# Estimates from a network trained on simulations for possibly hypothetical materials (not first-principles results)

At the ML-r2SCANh level, Ac2La3BiO12 in P1 shows a static k value of 17.6.

At the ML-r2SCAN+U, with PBEsol+U's ε∞ level, Ca4SnO5 in F-43m shows a static k value of 12.2.

At the ML-r2SCAN+U and HSE06 level, Y2Ni2O5 in P-1 shows a static k value of 13.4.

According to ML-r²SCAN, ZnSb2O4 (zinc antimonite) in P42/mbc has a static k value of 11.1.